Surrogate-model predictions

[surrogate r2SCAN+rVV10] protactinium (101) [I4/mmm] grown on silicon (100) [Fd-3m] (remark: this method failed a lab check: work of separation): work of separation per unit area = 3.2 J/m2
[surrogate r2SCAN+rVV10] P6/mmm ScB2(10-11) on I4/mmm TaNi2(112): work of separation per unit area = 4.26 J/m2
[surrogate r2SCAN+rVV10] Fm-3m Th(111) on Fm-3m Ca(111): work of separation per unit area = 1.36 J/m2
[surrogate r2SCAN+rVV10] copper (111) [Fm-3m] grown on platinum manganese (101) [P4/mmm]: work of separation per unit area = 3.24 J/m2
[surrogate r2SCAN+rVV10] Ta3B2 (100) [P4/mbm] grown on dysprosium (0001) [P6_3/mmc]: work of separation per unit area = 3.61 J/m2
[surrogate r2SCAN+rVV10] Pm-3m Ti3AlN(100) on Fd-3m ZnCr2O4(100) (remark: this method failed a lab check: work of separation): work of separation per unit area = 3.86 J/m2
[surrogate r2SCAN+rVV10] boron subphosphide (10-11) [R-3m] grown on lanthanum indate (001) [Pnma]: work of separation per unit area = 2.62 J/m2
[surrogate r2SCAN+rVV10] V3Sb (110) [Pm-3n] grown on strontium stannate (001) [Pnma] (remark: this method failed a lab check: work of separation): work of separation per unit area = 3.87 J/m2
[surrogate r2SCAN+rVV10] Pnma SrNbO3(010) on Pnnm PtGe2(010): work of separation per unit area = 1.66 J/m2
[surrogate r2SCAN+rVV10] Ti2GaN (0001) [P6_3/mmc] grown on TmAu (100) [Pm-3m]: work of separation per unit area = 3.73 J/m2
[surrogate r2SCAN+rVV10] Pm-3m BaMoO3(111) on Pnma K2SO4(100) (remark: this method failed a lab check: work of separation): work of separation per unit area = 0.86 J/m2
[surrogate r2SCAN+rVV10] Fm-3m Rb2Se(110) on F-43m InSb(110): work of separation per unit area = 0.46 J/m2